Machine-learning estimates, not calculations

With ML-predicted r2SCAN+rVV10, we obtain for TiB(001) on an Ag3Sn(001) substrate a work of separation of 2.66 J/m2.
With ML-predicted r2SCAN+rVV10, we obtain for Pt3Ge2(100) on a BiO2(111) substrate (remark: this method failed a lab check: work of separation) a work of separation of 2.38 J/m2.
With ML-predicted r2SCAN+rVV10, we obtain for Pm-3m NbRh3(111) on P4/nmm SmSF(001) (remark: this method failed a lab check: work of separation) a work of separation of 2.05 J/m2.
With ML-predicted r2SCAN+rVV10, we obtain for SrRuO3(100) on a Ta2C(01-11) substrate a work of separation of 3.68 J/m2.
With ML-predicted r2SCAN+rVV10, we obtain for Pd3S(001) on a NaLuS2(0001) substrate (remark: this method failed a lab check: work of separation) a work of separation of 1.12 J/m2.
With ML-predicted r2SCAN+rVV10, we obtain for NbSe2(0001) on a ZrSiS(001) substrate a work of separation of 0.34 J/m2.
With ML-predicted r2SCAN+rVV10, we obtain for Mo3Al2C(110) on an YB2(11-20) substrate a work of separation of 3.75 J/m2.
Calculations on HfGe2(010) on a ZnGa2O4(100) substrate with ML-predicted r2SCAN+rVV10 (remark: this method failed a lab check: work of separation) yield a work of separation of 2.85 J/m2.
With ML-predicted r2SCAN+rVV10, we obtain for R-3m NaInSe2(10-14) on C2/c GdNbO4(010) a work of separation of 0.41 J/m2.
With ML-predicted r2SCAN+rVV10, we obtain for Fm-3m TiC(100) on Fm-3m ThP(100) a work of separation of 1.45 J/m2.
With ML-predicted r2SCAN+rVV10, we obtain for Co2MnGa(110) on a WC(10-10) substrate a work of separation of 4.55 J/m2.
Calculations on TaNi3(010) on a PbS(110) substrate with ML-predicted r2SCAN+rVV10 (remark: this method failed a lab check: work of separation) yield a work of separation of 2.45 J/m2.
With ML-predicted r2SCAN+rVV10, we obtain for Pmmn RuB2(110) on R-3c LaCuO3(10-14) a work of separation of 4.48 J/m2.
With ML-predicted r2SCAN+rVV10, we obtain for ZrGe(010) on an ErAs(100) substrate a work of separation of 1.57 J/m2.
Calculations on Sr2Nb5O9(001) on an YSi(001) substrate with ML-predicted r2SCAN+rVV10 yield a work of separation of 1.46 J/m2.
Calculations on Ca3SiO(100) on a MgV2O6(001) substrate with ML-predicted r2SCAN+rVV10 yield a work of separation of 1.91 J/m2.